Estimated by a model fitted to DFT

| Compound | System | Theory | Remark | E_CBM - E(0/−) [eV] |
|---|---|---|---|---|
| cubic scandium(III) oxide | Zn atom occupying a Sc lattice site next to the Cl interstitial | ML-predicted HSE06 | shallow levels aren't counted | 2.35 |